Surrogate-model predictions.

monoclinic SnWO5 (Cc) by ML-r²SCAN+rVV10 -> enthalpy of formation -2.08 eV per atom
monoclinic Ba2PtZn2 (C2/m) by ML-r2SCAN meta-GGA -> enthalpy of formation -0.49 eV per atom